Formula & Symmetry & Method & Bare plasma frequency ω$_{pl}$ [eV] \\
\hline
Y$_{2}$ZrInC & P4/mmm & ML-r2SCAN & 3.0 \\
CaPd$_{4}$Bi & F-43m & ML-r2SCAN & 3.7 \\